Wherever a method is named below, the value is a machine-learned estimate of what it would give, not a calculation or measurement. Some random noise has been added.

For Ba on Si's site next to interstitial N in zinc-blende SiGe (F-43m, an ordered alloy), the binding energy (positive if they attract) (between neutral defects) at the ML-HSE06 level of theory is 1.56 eV.
Our ML-HSE06 estimate of the total binding energy for the vacancy-centred Sn3GaV cluster in Si (remark: all defects neutral) is about 3.8 eV.
At the ML-HSE06 level, the pairing energy (neutral defects, isolated defects minus complex) for Li on Ge's site next to interstitial C in zinc-blende SiGe (F-43m, an ordered alloy) is 3.8 eV.
For a Ga dopant on a Ge site neighboring a Cu dopant on a Si site in zinc-blende Si0.5Ge0.5 (modeled as an ordered alloy), the binding energy of the complex (> 0 is attractive) for neutral pair from neutral constituents expected from ML-HSE06 is about 0.42 eV.
